Learned estimates of DFT results (not calculations):

Within ML-r²SCAN with HSE06 band edges, a Hf5Ge3 contact on ZnO(0001) (remark: this method failed a lab check) is found to have a φ_Bn of -0.78 eV.
Within ML-r²SCAN with HSE06 band edges, a Rh2Sn contact on 4H-SiC(000-1) (remark: this method failed a lab check) is found to have a φ_Bn of 1.13 eV.